tetragonal Ta₂Pd₃Ru in P4mm, tetragonal by ML-DFT (r2SCAN) → K/G 3.32